Estimated by a model fitted to DFT

trigonal PtSe2 (0001) on a hexagonal ZrTe (11-20) substrate; ML-predicted r2SCAN+rVV10; work of interfacial separation: 1.04 J m-2
P21/c LaVO4(010) on P-3m1 SnSe2(0001); ML-predicted r2SCAN+rVV10; work of interfacial separation: 0.24 J m-2
ZrC (110) (rock salt type) covered by Rh (001); ML-predicted r2SCAN+rVV10 (remark: this method has passed no lab check, and failed one on pairs that react); work of separation (WoS): 5.16 J m-2
orthorhombic ScGe2 (010) on an orthorhombic RuB2 (100) substrate; ML-predicted r2SCAN+rVV10; work of interfacial separation: 2.77 J m-2